A fitted model's guesses for materials that may not exist (not first-principles results):

| formula | symmetry | theory | estimated energy band gap [eV] |
|---|---|---|---|
| MgCo8Si2Tc2W2 | P63mc | ML-DFT-r2SCAN | 0.0 |